Estimated by a model fitted to DFT

formula & method & remark & work of separation [J/m²] \\
\hline
P63/mcm Zr5Al3C(10-10) on I-42d CdSiAs2(110) & ML-r2SCAN+rVV10 & this method failed a lab check: work of separation & 2.2 \\
Pm-3m TiRu(110) on Fd-3m LuRh2(110) & ML-r2SCAN+rVV10 & - & 4.7 \\
Nb3Al2C(110)/HfS3(001) stack & ML-r2SCAN+rVV10 & this method failed a lab check: work of separation & 2 \\
V(111)/HfSi2(021) stack & ML-r2SCAN+rVV10 & - & 4.8 \\
ZrO2-terminated BaZrO3(001) (cubic perovskite structure) with a Hf(0001) overlayer & ML-r2SCAN+rVV10 & this method failed a lab check: a work of adhesion's change between two substrates & 1.8 \\
I4/m Zr5Te4(110) on P4/mmm K2PdCl4(111) & ML-r2SCAN+rVV10 & this method failed a lab check: work of separation & 1 \\
hexagonal La(0001)/WC(11-20) stack & ML-r2SCAN+rVV10 & - & 3.3 \\
TiSi2(021) [Cmcm]/Cu2ZnGeSe4(101) stack & ML-r2SCAN+rVV10 & this method failed a lab check: work of separation & 1.2 \\
I-42m V3S(100) on P42/mnm TiO2(100) & ML-r2SCAN+rVV10 & this method failed a lab check: work of separation & 2.1 \\
TmOI(001)/K2SnCl6(110) stack & ML-r2SCAN+rVV10 & - & 0.1 \\
TiPtSn(100)/CaS(100) stack & ML-r2SCAN+rVV10 & - & 0.8 \\
ScGe2(010)/Zr5Si3(10-10) stack & ML-r2SCAN+rVV10 & - & 3.9 \\